Estimated by a model fitted to DFT

marcasite-type OsSb₂(110)/cubic BaF₂(110) stack / ML-estimated r2SCAN+rVV10 / interface separation energy: 0.35 J m-2
bcc Mo(110)/tetragonal Pt₃Ge(112) stack / ML-estimated r2SCAN+rVV10 / interface separation energy: 4.62 J m-2
I41/amd Sn(110) on C2/m Ga4GeO8(20-1) / ML-estimated r2SCAN+rVV10 (remark: this method failed a lab check: work of separation) / interface separation energy: 0.63 J m-2
AuCu3-type TmIn₃(110)/trigonal Ti₆O(0001) stack / ML-estimated r2SCAN+rVV10 / interface separation energy: 2.89 J m-2
cubic SrPd₂(111)/hexagonal Ti₂InN(0001) stack / ML-estimated r2SCAN+rVV10 / interface separation energy: 2.72 J m-2
orthorhombic Ti₆Ge₅(010)/L12 CuAu₃(100) stack / ML-estimated r2SCAN+rVV10 / interface separation energy: 3.12 J m-2
P-6m2 MoP(10-11) on C2/c MgGeO3(110) / ML-estimated r2SCAN+rVV10 (remark: this method failed a lab check: work of separation) / interface separation energy: 1.23 J m-2
β-W(110)/tetragonal Sr₄As₂O(001) stack / ML-estimated r2SCAN+rVV10 (remark: this method failed a lab check: work of separation) / interface separation energy: 2.04 J m-2
tetragonal Ti₅Se₄(100)/hexagonal NbAu₂(112̄0) stack / ML-estimated r2SCAN+rVV10 / interface separation energy: 1.84 J m-2
orthorhombic SrHfO₃(001)/cubic BeS(110) stack / ML-estimated r2SCAN+rVV10 / interface separation energy: 1.84 J m-2
fcc Rh(100)/β-BeO₂H₂(011) stack / ML-estimated r2SCAN+rVV10 (remark: this method failed a lab check: work of separation) / interface separation energy: 0.71 J m-2
α-Pt₂Si(101)/trigonal ZrTe₂(0001) stack / ML-estimated r2SCAN+rVV10 / interface separation energy: 1.32 J m-2
R-3m KHoS2(0001) on F-43m AlAs(111)A / ML-estimated r2SCAN+rVV10 / interface separation energy: 0.34 J m-2
Fm-3m NbC(100) on P4/mbm YB4(001) / ML-estimated r2SCAN+rVV10 / interface separation energy: 2.3 J m-2
I4/mcm Ta2B(101) on I4/mmm Y2BiO2(103) / ML-estimated r2SCAN+rVV10 / interface separation energy: 2.39 J m-2
tetragonal NbPd₃(112)/tetragonal PdHg(110) stack / ML-estimated r2SCAN+rVV10 / interface separation energy: 2.92 J m-2
tetragonal Hf₃Te₂(001)/cubic YN(100) stack / ML-estimated r2SCAN+rVV10 (remark: this method failed a lab check: work of separation) / interface separation energy: 0.58 J m-2
cubic NbN(100)/trigonal SrMg₂Sb₂(0001) stack / ML-estimated r2SCAN+rVV10 (remark: this method failed a lab check: work of separation) / interface separation energy: 1 J m-2
tetragonal YB₄(100)/orthorhombic YGe₃(001) stack / ML-estimated r2SCAN+rVV10 / interface separation energy: 2.35 J m-2
hexagonal MgTe(112̄0)/rhombohedral BiAlO₃(112̄0) stack / ML-estimated r2SCAN+rVV10 / interface separation energy: 0.99 J m-2
anti-ThCr2Si2-type Gd₂BiO₂(001)/hexagonal LiPd(101̄0) stack / ML-estimated r2SCAN+rVV10 / interface separation energy: 2.59 J m-2
orthorhombic SrCO₃(101)/cubic BeS(110) stack / ML-estimated r2SCAN+rVV10 / interface separation energy: 0.65 J m-2
Cu(001) coating on CrB-structured NbB(010) / ML-estimated r2SCAN+rVV10 (remark: this method has passed no lab check, and failed one on pairs that react) / work of interfacial separation per unit area: 3.61 J m-2
tetragonal NbP(101)/cubic GaAs(110) stack / ML-estimated r2SCAN+rVV10 (remark: this method failed a lab check: work of separation) / interface separation energy: 1.45 J m-2
Fm-3m Yb(111) on Pmn21 TaIrTe4(001) / ML-estimated r2SCAN+rVV10 / interface separation energy: 1.46 J m-2
Pnma LaGaO3(001) on Fm-3m NaCl(110) / ML-estimated r2SCAN+rVV10 / interface separation energy: 0.75 J m-2
monoclinic Pt₆Si₅(001)/InSe(0001) (P6₃/mmc) stack / ML-estimated r2SCAN+rVV10 (remark: this method failed a lab check: work of separation) / interface separation energy: 0.62 J m-2
Ga(010) coating on Si-terminated X1 oxyorthosilicate-structured La₂SiO₅(010) / ML-estimated r2SCAN+rVV10 (remark: this method failed a lab check: a work of adhesion's change between two substrates) / work of interfacial separation per unit area: 0.79 J m-2
α-MoGe₂(001)/cubic ZrMo₂(111) stack / ML-estimated r2SCAN+rVV10 / interface separation energy: 4.16 J m-2
tetragonal BaO₂(001)/tetragonal ZnCN₂(110) stack / ML-estimated r2SCAN+rVV10 / interface separation energy: 0.51 J m-2
cubic SrN₂O₆(100)/Ruddlesden-Popper Ca₃Ti₂O₇(100) stack / ML-estimated r2SCAN+rVV10 / interface separation energy: 0.52 J m-2
hexagonal Y₅Ge₃(101̄0)/rhombohedral NaScO₂(0001) stack / ML-estimated r2SCAN+rVV10 (remark: this method failed a lab check: work of separation) / interface separation energy: 0.54 J m-2